Predictions of a model fitted to DFT for materials that may not exist:

Task: estimate the ML-r2SCAN+rVV10 with HSE06 band edges result for Cr(110) deposited on orthorhombic perovskite-structured LaGaO₃(120).
Answer: n-SBH 1.78 eV

Q: What does ML-DFT (PBEsol) give for ZrPa₂Cr₆ [#10]?
A: The room-temperature resistivity is 113 μΩ-cm.

Task: estimate the ML-r2SCAN+rVV10 result for Y–Al–O–N glass (30.8 at.% Y, 13.8 at.% Al, 32.1 at.% O and 23.2 at.% N) (remark: a learned potential made the glass).
Answer: formation energy per atom (E_form) -2.73 eV atom⁻¹

Q: What does ML-DFT (r2SCAN) give for NiZrCu glass (atomic ratio Ni:Zr:Cu = 77:14:9) (remark: a learned potential made the glass)?
A: The formation energy per atom (E_form) is -0.11 eV atom⁻¹.

Task: estimate the ML-r2SCAN+rVV10 result for amorphous Zn47In41Ga12 oxide (remark: a learned potential made the glass).
Answer: formation energy per atom (E_form) -1.70 eV atom⁻¹

Task: estimate the ML-r2SCAN with hybrid band edges result for the SiGe/a-Al₀.₇Sc₀.₃O₁.₅ interface (remark: a learned potential made the glass; this method failed a lab check).
Answer: ΔE_c (Al₀.₇Sc₀.₃O₁.₅ relative to SiGe) 2.24 eV

Task: estimate the ML-DFT (r2SCAN) result for the TiIr/CdS(0001̄) interface.
Answer: specific interface energy γ_i -0.15 J m⁻²

Q: What does ML-DFT (r2SCAN) give for the (01-15) surface of Hf3TiMnZn3 [R-3m]?
A: The work function Φ is 3.93 eV.